# Properties predicted by machine learning for materials that may not exist

Pt8InAl2 (C2/m)
functional: ML-r2SCAN
highest plasma frequency: 4.4 eV

Ni$_5$RuAl$_6$ (Cmmm)
functional: ML-r2SCAN
highest plasma frequency: 5.3 eV

La4P3F (Cm)
functional: ML-r2SCAN
highest plasma frequency: 3.1 eV

Ba$_3$Cu$_2$Zn (P4/mmm)
functional: ML-r2SCAN
highest plasma frequency: 4.5 eV

CaY2Ni3Ir3 (P-1)
functional: ML-r2SCAN
highest plasma frequency: 3.1 eV

CaScNiCu (Amm2)
functional: ML-r2SCAN
highest plasma frequency: 4.5 eV

Y$_4$SnN$_2$S (P$\bar{6}$m2)
functional: ML-r2SCAN
highest plasma frequency: 4.2 eV

ScVCo$_2$ (P4/mmm)
functional: ML-r2SCAN
highest plasma frequency: 3.6 eV

TiFeCoNi (Pmmm)
functional: ML-r2SCAN
highest plasma frequency: 4.5 eV

La$_2$WIr$_3$ (P6$_3$/mmc)
functional: ML-r2SCAN
highest plasma frequency: 4.4 eV

Y$_3$Pt$_3$Ta$_2$ (P3m1)
functional: ML-r2SCAN
highest plasma frequency: 2.6 eV

Ti$_3$Al$_3$Rh$_{26}$ (P4/mmm)
functional: ML-r2SCAN
highest plasma frequency: 4.8 eV

VRuIr$_6$ (P4/mmm)
functional: ML-r2SCAN
highest plasma frequency: 6.5 eV

Nb5RuN4 (R-3m)
functional: ML-r2SCAN
highest plasma frequency: 5.3 eV

Hf$_2$GaW$_4$Si$_4$ (Immm)
functional: ML-r2SCAN
highest plasma frequency: 3.4 eV

Cu$_3$Ti$_7$ (C2/m)
functional: ML-r2SCAN
highest plasma frequency: 2.2 eV

TaFeIrPt (P4/mmm)
functional: ML-r2SCAN
highest plasma frequency: 4.7 eV

Mn$_{10}$V$_2$In$_{10}$Fe$_{10}$Ag$_5$W$_3$ (R$\bar{3}$m)
functional: ML-r2SCAN
highest plasma frequency: 3.1 eV

Nb$_{15}$Al$_3$Sn$_2$ (P$\bar{4}$m2)
functional: ML-r2SCAN
highest plasma frequency: 3.2 eV

PdZn$_2$In$_6$ (Immm)
functional: ML-r2SCAN
highest plasma frequency: 7.1 eV

Sc$_3$AlSi$_3$Ag$_2$Pd$_4$ (R$\bar{3}$)
functional: ML-r2SCAN
highest plasma frequency: 3.5 eV

Y$_2$Ag$_3$ (Immm)
functional: ML-r2SCAN
highest plasma frequency: 4.7 eV

Y$_6$Sc$_{18}$TaV$_3$Zn$_{20}$ (R3m)
functional: ML-r2SCAN
highest plasma frequency: 1.8 eV

MnFeGe (Pnma)
functional: ML-r2SCAN
highest plasma frequency: 4.2 eV